Surrogate-model predictions

compound	symmetry	system	theory	remark	result
rutile SnO2	-	In on Sn's site next to La on Sn's site	surrogate HSE06	-	binding energy when E_F lies at the conduction band's bottom -0.36 eV
monoclinic HfO2	-	In on Hf's site next to Li on Hf's site	surrogate HSE06	shallow levels aren't counted	transition level above valence band (0/-1) 1.02 eV
bulk hexagonal BN	-	gallium in place of one boron atom next to a K_i interstitial	surrogate HSE06	-	energy lowering upon pairing, Ga_B(0) + K_i(+1) → Ga_B–K_i(+1) 0.51 eV
anatase TiO2	I41/amd	single C atom replacing Ti with an extra Cr atom between lattice sites as its nearest neighbour	ML-predicted HSE06	-	complex binding energy, C_Ti(0) + Cr_i(0) → C_Ti–Cr_i(0) 1.45 eV
bixbyite Y2O3	-	Ti atom occupying an Y site paired with interstitial Fe	ML-estimated HSE06	-	binding energy with the Fermi level at the conduction band's bottom 0.51 eV
BAs	-	substitutional Ge on the B sublattice diffusing with a B vacancy carrying total charge +2, zinc-blende	ML-predicted HSE06	-	long-range migration barrier 4.29 eV
β-Si3N4	-	La_Si-Nb_Si pair	ML-HSE06	-	energy lowering upon pairing, La_Si(-1) + Nb_Si(+1) → La_Si–Nb_Si(0) 0.97 eV
theta-Al2O3	-	P at an O site next to interstitial H	ML-HSE06	shallow levels aren't counted	ε(+4/+2) measured down from the conduction band edge 5.75 eV